Machine-learning estimates, not calculations

F-43m TiNiSn(110) on Fm-3m PbSe(100)
functional: estimated r2SCAN+rVV10
work of separation: 1.64 J/m²

I4/mmm In(101) on I-4 ZnGa2Te4(100)
functional: estimated r2SCAN+rVV10
remark: this method failed a lab check: work of separation
work of separation: 0.62 J/m²